These calculated values have been blurred a little, so none is exact.

The conduction band offset of Cu2SiSe3 with respect to Cu2HgGeS4 obtained with approximate r2SCAN+rVV10 with HSE06 band edges for Cc Cu2SiSe3(010) on top of I-42m Cu2HgGeS4(110) is about 0.85 eV.
In approximate r2SCAN+rVV10 with HSE06 band edges, the conduction band offset of CaTa4O11 with respect to OsAs2 associated with P6322 CaTa4O11(10-12) on Pnnm OsAs2(001) is about 0.6 eV.
Our approximate r2SCAN+rVV10 with HSE06 band edges estimate of the conduction band offset of AlInAs2 with respect to ZnSnSb2 for P-4m2 AlInAs2(001) [zincblende (100)] on I-42d ZnSnSb2(100) is about 0.3 eV.
Based on approximate r2SCAN+rVV10 with HSE06 band edges, the conduction band offset of Ga4GeO8 with respect to InP for C2/m Ga4GeO8(001) on top of F-43m InP(110) is estimated at 0.3 eV.
For Ibam SiS2(100) on top of Cmcm MgTi2O5(001), the approximate r2SCAN+rVV10 with HSE06 band edges conduction band offset of SiS2 with respect to MgTi2O5 is about -1.26 eV.
If you need the conduction band offset of RbDyS2 with respect to LaSF for R-3m RbDyS2(0001) on top of P4/nmm LaSF(001) (remark: 4f levels left out), approximate r2SCAN+rVV10 with HSE06 band edges gives about 3.1 eV.
For the conduction band offset of ZrO2 with respect to V2O5 of P2_1/c ZrO2(11-1) on top of P2_1/m V2O5(001), approximate r2SCAN+rVV10 with HSE06 band edges yields 3.83 eV.
Note that the approximate r2SCAN+rVV10 with HSE06 band edges conduction band offset of Nb2O5 with respect to ScTaO4 for C2/c Nb2O5(111) on top of P2/c ScTaO4(010) is about -1.8 eV.
Within approximate r2SCAN+rVV10 with HSE06 band edges, the conduction band offset of Cu3TaTe4 with respect to InAs for P-43m Cu3TaTe4(110) on top of F-43m InAs(110) comes to about 1.81 eV.
For Cmce Ba5Sb4(100) on top of Fm-3m CdO(100), the conduction band offset of Ba5Sb4 with respect to CdO at the approximate r2SCAN+rVV10 with HSE06 band edges level of theory is about 1.26 eV.
Method: approximate r2SCAN+rVV10 with HSE06 band edges; property: conduction band offset of SnF4 with respect to Al2O3; structure: I4/mmm SnF4(001) on top of C2/m Al2O3(100); value: about -5.64 eV.
With the approximate r2SCAN+rVV10 with HSE06 band edges functional, the conduction band offset of SrSi6N8 with respect to TeO2 for Imm2 SrSi6N8(100) on top of P4_12_12 TeO2(101) works out to 1.95 eV.
Result for P2_1/c Ag2SiS3(001) on top of F-43m HoNiSb(110) (remark: 4f levels left out), approximate r2SCAN+rVV10 with HSE06 band edges level, conduction band offset of Ag2SiS3 with respect to HoNiSb: about 0.64 eV.
For I4/mmm Tb2O2Te(103) on top of F-43m SiGe(110) (remark: 4f levels left out), the conduction band offset of Tb2O2Te with respect to SiGe expected from approximate r2SCAN+rVV10 with HSE06 band edges is 0.3 eV.
